| compound | method | remark | VBO (KTa0.5Nb0.5O3 relative to Ba0.5Ca0.5HfO3) [eV] |
|---|---|---|---|
| KTa0.5Nb0.5O3–Ba0.5Ca0.5HfO3 heterointerface grown on KNbO3(001) | an ML model of a dielectric-dependent hybrid+SOC | this method failed a lab check | 0.27 |